# Properties predicted by machine learning for materials that may not exist (not first-principles results)

When a-Al$_{0.59}$Si$_{0.34}$Hf$_{0.07}$O$_{0.525}$N$_{0.787}$ is calculated with ML-DFT-r2SCAN (remark: a learned potential made the glass), the ε$_{s}$ is 10.0.

When a-ZnO–In$_{2}$O$_{3}$–SnO$_{2}$ (57.6 mol% ZnO, 17.6 mol% In$_{2}$O$_{3}$, 24.7 mol% SnO$_{2}$) is calculated with ML-DFT-r2SCAN (remark: a learned potential made the glass), the ε$_{s}$ is 14.9.

When a-Co$_{33}$Si$_{34}$C$_{8}$H$_{25}$ (at.%, ρ = 2.342 g/cm³) is calculated with ML-DFT-r2SCAN (remark: a learned potential made the glass), the ε$_{s}$ is 15.2.

When a-(ZrO$_{2}$)$_{0.56}$(TiO$_{2}$)$_{0.25}$(SiO$_{2}$)$_{0.19}$ is calculated with ML-DFT-r2SCAN (remark: a learned potential made the glass), the ε$_{s}$ is 19.0.

We ran ML-DFT-r2SCAN on a-(SiO$_{2}$)$_{0.403}$(ZnO)$_{0.34}$(B$_{2}$O$_{3}$)$_{0.145}$(Al$_{2}$O$_{3}$)$_{0.113}$ (remark: a learned potential made the glass) and found that its ε$_{s}$ is 6.33.

When a-(B$_{2}$O$_{3}$)$_{0.672}$(SiO$_{2}$)$_{0.276}$(Na$_{2}$O)$_{0.052}$ is calculated with ML-DFT-r2SCAN (remark: a learned potential made the glass), the ε$_{s}$ is 3.95.

When a-(K$_{2}$O)$_{0.291}$(SiO$_{2}$)$_{0.507}$(Nb$_{2}$O$_{5}$)$_{0.201}$ is calculated with ML-DFT-r2SCAN (remark: a learned potential made the glass), the ε$_{s}$ is 8.6.

We ran ML-DFT-r2SCAN on a-Al$_{42}$N$_{43}$H$_{15}$ (at.%, ρ = 2.869 g/cm³) (remark: a learned potential made the glass) and found that its ε$_{s}$ is 8.1.

We ran ML-DFT-r2SCAN on amorphous Ba86Fe14 oxide (remark: a learned potential made the glass) and found that its ε$_{s}$ is 17.2.

We ran ML-DFT-r2SCAN on a-(Al$_{2}$O$_{3}$)$_{0.277}$(TiO$_{2}$)$_{0.482}$(Y$_{2}$O$_{3}$)$_{0.142}$(TeO$_{2}$)$_{0.099}$ (remark: a learned potential made the glass) and found that its ε$_{s}$ is 17.1.

When In$_{77}$Ge$_{8}$Sb$_{15}$ metallic glass (at.%) is calculated with ML-DFT-r2SCAN (remark: a learned potential made the glass), the ε$_{s}$ is 27.4.

When amorphous Y54Ta23Mg23 oxide is calculated with ML-DFT-r2SCAN (remark: a learned potential made the glass), the ε$_{s}$ is 18.4.

We ran ML-DFT-r2SCAN on a-(MgO)$_{0.53}$(SiO$_{2}$)$_{0.28}$(HfO$_{2}$)$_{0.19}$ (remark: a learned potential made the glass) and found that its ε$_{s}$ is 10.2.

We ran ML-DFT-r2SCAN on amorphous La63Si37 oxynitride with 36% N (remark: a learned potential made the glass) and found that its ε$_{s}$ is 21.0.

When a-(HfO$_{2}$)$_{0.64}$(SiO$_{2}$)$_{0.19}$(ZrO$_{2}$)$_{0.17}$ is calculated with ML-DFT-r2SCAN (remark: a learned potential made the glass), the ε$_{s}$ is 16.1.

We ran ML-DFT-r2SCAN on a-Si$_{68}$C$_{22}$N$_{10}$ (ρ = 2.381 g/cm³) (remark: a learned potential made the glass) and found that its ε$_{s}$ is 15.6.

We ran ML-DFT-r2SCAN on amorphous Ge58Te15Se27 (remark: a learned potential made the glass) and found that its ε$_{s}$ is 24.3.

We ran ML-DFT-r2SCAN on a-(La$_{2}$O$_{3}$)$_{0.389}$(SnO$_{2}$)$_{0.264}$(SiO$_{2}$)$_{0.25}$(SrO)$_{0.097}$ (remark: a learned potential made the glass) and found that its ε$_{s}$ is 18.4.

We ran ML-DFT-r2SCAN on a-(In$_{2}$O$_{3}$)$_{0.471}$(ZnO)$_{0.25}$(WO$_{3}$)$_{0.176}$(PbO)$_{0.103}$ (remark: a learned potential made the glass) and found that its ε$_{s}$ is 18.0.

When amorphous In46W39Ge15 oxide is calculated with ML-DFT-r2SCAN (remark: a learned potential made the glass), the ε$_{s}$ is 12.1.

We ran ML-DFT-r2SCAN on amorphous W61B39 at 2.342 g/cm³ (remark: a learned potential made the glass) and found that its ε$_{s}$ is 17.1.

When a-(Y$_{2}$O$_{3}$)$_{0.255}$(SiO$_{2}$)$_{0.397}$(Nb$_{2}$O$_{5}$)$_{0.163}$(HfO$_{2}$)$_{0.184}$ is calculated with ML-DFT-r2SCAN (remark: a learned potential made the glass), the ε$_{s}$ is 14.7.

We ran ML-DFT-r2SCAN on a-(ZnO)$_{0.82}$(WO$_{3}$)$_{0.09}$(SiO$_{2}$)$_{0.09}$ (remark: a learned potential made the glass) and found that its ε$_{s}$ is 12.6.

We ran ML-DFT-r2SCAN on a-Si$_{0.62}$W$_{0.32}$Y$_{0.06}$O$_{1.694}$N$_{0.397}$ (remark: a learned potential made the glass) and found that its ε$_{s}$ is 7.37.